Estimates from a network trained on simulations for known or invented materials (not first-principles results).

At the ML-r²SCAN+rVV10 level, glassy silicon tantalum strontium oxide (Si0.67Ta0.19Sr0.14O1.955) (remark: a learned potential made the glass) shows a density of 3.71 g/cc. According to ML-r2SCAN meta-GGA, melt-quenched amorphous Ti-Nb-Ta-B (21 at.% Nb, 15 at.% Ta and 11 at.% B, balance Ti) (remark: a learned potential made the glass) has a density of 7.39 g/cc. At the ML-r²SCAN+rVV10 level, glassy magnesium tellurium aluminum oxide (Mg0.46Te0.44Al0.1O1.49) (remark: a learned potential made the glass) shows a density of 4.58 g/cc. According to ML-r²SCAN+rVV10, glassy hafnium lanthanum aluminum oxide (Hf0.47La0.35Al0.18O1.735) (remark: a learned potential made the glass) has a density of 7.29 g/cc. At the ML-r²SCAN+rVV10 level, glassy lanthanum silicon oxide (La0.51Si0.49O1.745) (remark: a learned potential made the glass) shows a density of 4.71 g/cc. At the ML-r²SCAN+rVV10 level, glassy Hf-Si-Bi-O (cation ratio Hf:Si:Bi = 88:10:2) (remark: a learned potential made the glass) shows a density of 8.80 g/cc. According to ML-r²SCAN+rVV10, glassy B-Ti-O (cation ratio B:Ti = 88:12) (remark: a learned potential made the glass) has a density of 2.12 g/cc. According to ML-r2SCAN meta-GGA, glassy Zr-Te-Si (20 at.% Te and 9 at.% Si, balance Zr) (remark: a learned potential made the glass) has a density of 6.42 g/cc. According to ML-r²SCAN+rVV10, glassy Se-Sb-Te-Ge (29 at.% Sb, 11 at.% Te and 4 at.% Ge, balance Se) (remark: a learned potential made the glass) has a density of 5.15 g/cc. At the ML-r²SCAN+rVV10 level, amorphous In96Hf4 oxide (remark: a learned potential made the glass) shows a density of 7.02 g/cc. According to ML-r²SCAN+rVV10, glassy tin zinc calcium oxide (Sn0.61Zn0.24Ca0.15O1.61) (remark: a learned potential made the glass) has a density of 5.94 g/cc. According to ML-r²SCAN+rVV10, glassy Se-Al (18 at.% Al, balance Se) (remark: a learned potential made the glass) has a density of 4.03 g/cc. According to ML-r2SCAN meta-GGA, amorphous Mo63B25Y12 (remark: a learned potential made the glass) has a density of 8.07 g/cc. At the ML-r²SCAN+rVV10 level, amorphous Hf52Ti41Al7 oxide (remark: a learned potential made the glass) shows a density of 6.97 g/cc. According to ML-r²SCAN+rVV10, glassy silicon hafnium yttrium oxide (Si0.53Hf0.44Y0.03O1.985) (remark: a learned potential made the glass) has a density of 5.23 g/cc. At the ML-r²SCAN+rVV10 level, amorphous Ti79Co21 oxide (remark: a learned potential made the glass) shows a density of 4.16 g/cc. According to ML-r²SCAN+rVV10, glassy Si-Zr-Te-O (cation ratio Si:Zr:Te = 50:40:10) (remark: a learned potential made the glass) has a density of 3.75 g/cc. According to ML-r²SCAN+rVV10, glassy LaAlON (29.8 at.% La, 14 at.% Al, 37.1 at.% O and 19.1 at.% N) (remark: a learned potential made the glass) has a density of 5.55 g/cc. According to ML-r²SCAN+rVV10, glassy indium silicon tungsten tin oxide (In0.57Si0.21W0.15Sn0.07O1.865) (remark: a learned potential made the glass) has a density of 5.97 g/cc. According to ML-r2SCAN meta-GGA, melt-quenched amorphous Fe-Si-Zr (22 at.% Si and 7 at.% Zr, balance Fe) (remark: a learned potential made the glass) has a density of 6.88 g/cc. According to ML-r²SCAN+rVV10, melt-quenched amorphous Bi-Ga-As (15 at.% Ga and 5 at.% As, balance Bi) (remark: a learned potential made the glass) has a density of 7.44 g/cc. According to ML-r²SCAN+rVV10, amorphous As8Te58Se34 (remark: a learned potential made the glass) has a density of 5.27 g/cc. According to ML-r²SCAN+rVV10, amorphous La40Mg38Ba22 oxide (remark: a learned potential made the glass) has a density of 5.18 g/cc. At the ML-r²SCAN+rVV10 level, glassy HfSiAlON (34.1 at.% Hf, 3.1 at.% Si, 1.5 at.% Al, 30.7 at.% O and 30.7 at.% N) (remark: a learned potential made the glass) shows a density of 9.42 g/cc. At the ML-r²SCAN+rVV10 level, glassy Te-Ge-O (cation ratio Te:Ge = 56:44) (remark: a learned potential made the glass) shows a density of 5.01 g/cc. According to ML-r²SCAN+rVV10, glassy HfMgON (36.3 at.% Hf, 3.2 at.% Mg, 30.3 at.% O and 30.3 at.% N) (remark: a learned potential made the glass) has a density of 9.75 g/cc. According to ML-r2SCAN meta-GGA, amorphous Ti35W34Ta31 (remark: a learned potential made the glass) has a density of 13.10 g/cc. At the ML-r²SCAN+rVV10 level, glassy Sb-Te-Se-In (25 at.% Te, 17 at.% Se and 8 at.% In, balance Sb) (remark: a learned potential made the glass) shows a density of 5.89 g/cc. At the ML-r²SCAN+rVV10 level, glassy SiAlON (30.5 at.% Si, 10.2 at.% Al, 25.5 at.% O and 33.8 at.% N) (remark: a learned potential made the glass) shows a density of 2.90 g/cc. According to ML-r²SCAN+rVV10, glassy SiSrAlON (17.4 at.% Si, 14.9 at.% Sr, 10.2 at.% Al, 42.6 at.% O and 15 at.% N) (remark: a learned potential made the glass) has a density of 3.50 g/cc. According to ML-r²SCAN+rVV10, glassy Sb-Te-As-Se (32 at.% Te, 28 at.% As and 8 at.% Se, balance Sb) (remark: a learned potential made the glass) has a density of 5.62 g/cc. At the ML-r²SCAN+rVV10 level, amorphous In81Si16Fe3 oxide (remark: a learned potential made the glass) shows a density of 6.16 g/cc.